Predictions of a model fitted to DFT for known or invented materials (not calculations):

[ML-r2SCAN] Ca5Ge4 [C2/m], pair of Ca_Ge and Ge_Ca antisite defects, charge: 0: formation energy of a pair of neighbouring anti-site defects = 3.21 eV
[ML-r2SCAN] ZnFeON [Pmc2_1], pair of Fe_Zn and Zn_Fe antisite defects, charge: 0: formation energy of a pair of neighbouring anti-site defects = 0.78 eV
[ML-r2SCAN] LaSiSb [Cmcm], pair of Si_Sb and Sb_Si antisite defects, charge: 0: formation energy of a pair of neighbouring anti-site defects = 1.38 eV
[ML-r2SCAN] GdScO3 [Pnma], pair of Gd_Sc and Sc_Gd antisite defects, charge: 0: formation energy of a pair of neighbouring anti-site defects = 1.74 eV